Neither calculated nor measured, every value below is a machine-learned model's estimate of what the named method would find. Some random noise has been added.

System: Ge at a site normally held by Si at the interface of Si(110) with an overlayer of Ni2Ga3 (remark: an idealized interface); functional: ML-predicted r2SCAN; interfacial segregation energy (energy at the preferred interface site, taking the semiconductor interior as zero): 0.0 eV.
For Ge occupying one Si site at the Sn/Si(001) interface (remark: an idealized interface), ML-predicted r2SCAN gives the best-site segregation energy as about 0.1 eV.
If you need the solute segregation energy (energy with the dopant at its preferred interface site less that with it in the semiconductor) for an interface between YPd3 and Si(001) containing Bi on the Si sublattice (remark: an idealized interface), ML-predicted r2SCAN gives -1.2 eV.
Turning to Ge substituting for Si at the Si(111) face beneath a layer of Zr2Si (remark: an idealized interface), the ML-predicted r2SCAN segregation energy (final minus initial energy as the dopant leaves the semiconductor interior for the best interface site) amounts to about 0.1 eV.
System: Fe at an interstitial site at the interface of Al (fcc) on Si(111) (remark: an idealized interface); functional: ML-predicted r2SCAN; segregation energy per atom (most stable interface position minus a position inside the semiconductor): -2.8 eV.
Within ML-predicted r2SCAN, the dopant segregation energy (best interface site relative to the semiconductor interior, negative if the interface is preferred) for a single In atom replacing Si at the interface between NbC and Si(001) (remark: an idealized interface) comes to -0.95 eV.
We report the ML-predicted r2SCAN bulk-to-interface transfer energy (dopant energy at the best interface site minus that in the semiconductor) for Ni3Ge on Si(001) with Ga substituting for Si at the interface (remark: an idealized interface) as -0.8 eV.
The short answer is that the ML-predicted r2SCAN interfacial dopant segregation energy for Zr at an interstitial site at the boundary between Si(001) and a film of Lu5Si3 (remark: an idealized interface) is -2.4 eV.
According to ML-predicted r2SCAN, the segregation energy (dopant energy at the best interface site minus that inside the semiconductor) for the Al_i defect at the junction of amorphous Nb2O5 and Si(001) (remark: an idealized interface; a learned potential made the glass) equals -3.4 eV.
For a system consisting of the Na_i defect at the Ta5Sb4 (relaxed from COD 2008329)/Ge(111) interface (remark: an idealized interface), the ML-predicted r2SCAN best-site segregation energy (interface minus semiconductor interior) is -1.90 eV.
Density functional theory with ML-predicted r2SCAN puts the interface segregation energy (referenced to the dopant inside the semiconductor, negative if the best interface site attracts it) for Li on Ge(001) with a single Ag interstitial at the interface (remark: an idealized interface) at -1.4 eV.
For the Zr_i defect at the SiGe(001) face beneath a layer of Y2Au (remark: an idealized interface), the bulk-to-interface transfer energy (dopant energy at the best interface site minus that in the semiconductor) at the ML-predicted r2SCAN level of theory is about -1.24 eV.
The ML-predicted r2SCAN functional places the segregation energy per atom (most stable interface position minus a position inside the semiconductor) for the In-on-Si substitution at the SiGe(110) face beneath a layer of TiPt8 (remark: an idealized interface) at -1.23 eV.
Here the dopant segregation energy (positive if the dopant prefers the semiconductor interior to every interface site) for an extra Fe atom between lattice sites sitting between the VSi2 (CrSi2 type) film and the Ge(001) surface (remark: an idealized interface) is given by ML-predicted r2SCAN as -3.39 eV.
ML-predicted r2SCAN | an extra Au atom between lattice sites at the interface that Si(001) forms with Nb4N5 (remark: an idealized interface) | segregation energy (minimum dopant energy over interface sites minus its energy within the semiconductor) | -1.4 eV
